Calculated results with some random noise added

{"formula": "monoclinic HfO2", "case": "complex of Lu substituting for Hf and a N_O substitution", "xc": "approximate HSE06", "remark": "the host may rearrange around Lu_Hf–N_O(+4); N_O(+5) may not be converged", "pair binding energy (Lu_Hf(-1) + N_O(+5) → Lu_Hf–N_O(+4)) [eV]": 1.08}